Machine-learning estimates, not calculations

Q: What does ML-estimated HSE06 give for the first-neighbour pair formed by the Ti_Zn substitutional defect and Mg substituting for Zn in crystalline InGaZnO4, with Ga and Zn ordered in rows?
A: The binding energy (positive if they attract) (Mg_Zn(0) + Ti_Zn(+2) → Mg_Zn–Ti_Zn(+2)) is 0.05 eV.

Q: What does ML-estimated HSE06 give for a single F interstitial as a nearest neighbour of B substituting for Hf in monoclinic HfO2?
A: The complex binding energy for total charge -2 is 0.47 eV.

Q: What does estimated HSE06 give for interstitial Mn carrying total charge 0 in ZrO2 (P21/c) (monoclinic)?
A: The migration barrier is 2.5 eV.

Q: What does ML-r2SCAN give for Pd interstitial, q = +1 in silicon?
A: The activation energy for migration is 0.23 eV.

Task: estimate the ML-HSE06 result for Sb on C's site next to vanadium (V, which isn't a vacancy) on Si's site in 4H-SiC (P63mc) (remark: shallow levels aren't counted).
Answer: trap level E$_{t}$ − E$_{v}$ (2+/1+) 0.78 eV

Q: What does ML-HSE06 give for a complex of the Ge_Al substitutional defect and a single Fe interstitial at nearest-neighbour separation in alpha-Al2O3 (R-3c)?
A: The complex binding energy for total charge -1 is 0.86 eV.

Task: estimate the ML-HSE06 result for Li on the Zr sublattice immediately neighbouring Ca occupying one Zr site in HfZrO4 (Pc) (an ordered alloy).
Answer: binding energy (attraction positive) for Ca_Zr(0) + Li_Zr(0) → Ca_Zr–Li_Zr(0) 1.31 eV

Task: estimate the ML-predicted HSE06 result for Si on the N sublattice paired with the F_i defect at nearest-neighbour distance in wurtzite GaN.
Answer: pair binding energy at total charge -1 0.77 eV

Q: What does ML-HSE06 give for Re substituting for Ga next to a vacant Ga site in zinc-blende GaAs (remark: shallow levels aren't counted)?
A: The 0/-1 level relative to the VBM is 0.23 eV.

Q: What does ML-estimated HSE06 give for the nearest-neighbour pair of one Be atom in place of a host Ga atom and O at an interstitial site in monoclinic Ga2O3?
A: The complex binding energy for total charge +1 is 1.15 eV.

Task: estimate the estimated HSE06 result for the first-neighbour pair formed by a single Mn atom replacing Al and Mn at a site normally held by Al in wurtzite AlN (P63mc) (remark: shallow levels aren't counted).
Answer: +2/+1 level, VBM-referenced 0.77 eV

Q: What does ML-HSE06 give for Cd at a site normally held by Y and interstitial Na side by side in cubic Y2O3?
A: The charge-conserving binding energy for Cd_Y(+1) + Na_i(+1) → Cd_Y–Na_i(+2) is 0.17 eV.

Task: estimate the estimated r2SCAN result for As-site I with an adjacent As vacancy carrying total charge +3 in InGaAs2 (ordered zinc-blende).
Answer: diffusion barrier 2.42 eV

Task: estimate the ML-estimated HSE06 result for Be on In's site next to Ge on In's site in bixbyite In2O3 (remark: shallow levels aren't counted).
Answer: thermodynamic charge transition level (+1/0) from the valence band 0.96 eV

Q: What does ML-HSE06 give for interstitial Li next to interstitial Ni in 2H-WSe2?
A: The reaction energy gain for Li_i(+1) + Ni_i(+1) → Li_i–Ni_i(+2) is -0.48 eV.

Q: What does ML-predicted HSE06 give for a complex of As occupying one Ge site and a single Cl interstitial at nearest-neighbour separation in alpha-Ge (remark: shallow levels aren't counted)?
A: The ε(+2/+1) above the valence band maximum is 0.28 eV.

Task: estimate the ML-HSE06 result for S substituting for O beside Cu at a Sn site in rutile SnO2.
Answer: binding energy when E_F lies at mid-gap 3.56 eV

Q: What does surrogate HSE06 give for Hf on the Si sublattice in the first coordination shell of the V_N defect in β-Si3N4?
A: The binding energy of the complex formed via Hf_Si(0) + v_N(0) → Hf_Si–v_N(0) is 1.78 eV.

Task: estimate the ML-predicted HSE06 result for a nearest-neighbor pair of a N_i interstitial and an extra, interstitial Cu atom in zinc-blende ZnS (remark: shallow levels aren't counted).
Answer: thermodynamic charge transition level (+1/0) from the valence band 0.97 eV

Task: estimate the ML-predicted HSE06 result for Sn on Ga's site next to interstitial Li in zinc-blende GaP (F-43m).
Answer: pair binding energy for a Fermi level at mid-gap -0.36 eV

Q: What does surrogate HSE06 give for the N_C-Li_i pair in diamond (remark: shallow levels aren't counted)?
A: The ε(+2/+1) above the valence band maximum is 1.07 eV.

Task: estimate the estimated HSE06 result for the F interstitial directly beside a single Ni interstitial in zinc-blende SiGe (an ordered alloy) (remark: shallow levels aren't counted).
Answer: (0/-1) level measured from the valence band maximum 0.42 eV

Q: What does estimated HSE06 give for Li substituting for Be and As substituting for O side by side in wurtzite BeO (P63mc)?
A: The binding energy when E_F lies at the conduction band's bottom is -0.9 eV.

Q: What does ML-predicted HSE06 give for vanadium in an interstitial position adjacent to a vacant W site in tungstenite (tungsten disulphide) (P63/mmc) (remark: shallow levels aren't counted)?
A: The transition level above valence band (-1/-2) is 1.38 eV.

Q: What does estimated HSE06 give for the Te-on-O substitution and an extra F atom between lattice sites on neighbouring sites in α-quartz SiO2 (remark: shallow levels aren't counted)?
A: The transition level above valence band (+2/+1) is 0.52 eV.

Q: What does estimated r2SCAN give for the Fe interstitial in charge state +1 in zinc-blende ZnTe?
A: The energy barrier for diffusion (excluding formation) is 0.41 eV.

Q: What does estimated HSE06 give for a nearest-neighbor pair of the N vacancy and Y replacing a Si atom in Si2N2O (Cmc21)?
A: The binding energy, neutral complex from neutral partners is 4.58 eV.